This document contains no calculations or measurements, only machine-learned estimates of what each named method would give. Some random noise has been added.

With the surrogate r2SCAN functional, the relaxed work of adhesion for Cu(001) on MgB2(10-11) (aluminium diboride structure) with 6.2 F atoms per square nanometre where the two meet (remark: not checked against measurements) works out to about 0.3 J/m2.
With exchange and correlation described by surrogate r2SCAN, the relaxed separation energy per unit area for Pb(001) deposited over a sheet density of 1.3e15 Cl atoms per cm² on Si-ended Mo3Si(110) (A15 structure) (remark: not checked against measurements) is 0.99 J/m2.
Going by surrogate r2SCAN, the relaxed separation work (lower of the values for leaving the impurity on the film or on the substrate) for the Ag(001)/Mo2N(001) (anti-anatase structure) junction incorporating an amount of B equivalent to 1/4 ML (remark: not checked against measurements) should be 1.3 J/m2.
Evaluating the relaxed separation work (lower of the values for leaving the impurity on the film or on the substrate) for the Ag(111)/LaInO3(010) (orthorhombic perovskite structure) boundary decorated with N at 1/3 monolayer coverage (remark: not checked against measurements) with surrogate r2SCAN gives 0.7 J/m2.
In the surrogate r2SCAN+rVV10 description of the K(110)/GaN(10-10) (wurtzite structure) boundary decorated with 11.7 atoms of S per square nanometre (remark: this method failed its lab check), the separation energy per unit area (after relaxation, impurity kept on the side that minimizes the energy) is about 0.5 J/m2.
The work of separation after relaxation for a layer of Sb(0001) on a substrate of TaN-ended TaN(11-21) (ε-TaN structure) with C at 12.9 atoms per nm² sandwiched between them (remark: this method has passed no lab check, and failed one on pairs that react), according to surrogate r2SCAN+rVV10, is 0.4 J/m².
In the case of Au(111) in contact with bixbyite-type Sc2O3(110) across an interface containing B at 11.0 atoms per nm² (remark: this method failed a lab check: a work of adhesion's change between two substrates), the interfacial work of separation from surrogate r2SCAN+rVV10 is 1.96 J/m².
The surrogate r2SCAN functional places the relaxed work of separation (impurity left on the energetically preferred surface) for the Ni(111)/matlockite-type LaOBr(001) stack with Cr at 12.8 atoms per nm² between the layers (remark: not checked against measurements) at 0.4 J/m2.
We consider tetragonal zirconia-type HfO2(101) covered first with O at a dose of 1.0e15 cm^-2 and then with Mo(110) (remark: this method failed a lab check: a work of adhesion's change between two substrates), for which the surrogate r2SCAN+rVV10 relaxed adhesion energy (work per area to split the interface, minimized over which surface keeps the impurity) is 1.56 J/m².
Surrogate r2SCAN+rVV10 puts the work of separation (relaxed, with the impurity staying on whichever surface gives the lower energy) for Ag(111) deposited over B impurities at 7.2e14 cm⁻² on RuO2(101) (rutile structure) (remark: this method has passed no lab check, and failed one on pairs that react) at 1.0 J/m².
System: an interface holding 7.7e14 H atoms per square centimetre between Ag(111) and Ca-ended CaTiO3(010) (orthorhombic perovskite structure) (remark: this method failed a lab check: a work of adhesion's change between two substrates); functional: surrogate r2SCAN+rVV10; film-substrate work of separation (including relaxation, with the impurity remaining on the surface where it is more stable): about 1.1 J/m².
Result for Pd(111) in contact with β-silicon nitride-type Si3N4(10-10) across an interface containing 0.57 ML of B (remark: this method failed its lab check), surrogate r2SCAN+rVV10 level, relaxed work of separation: about 2.9 J/m².
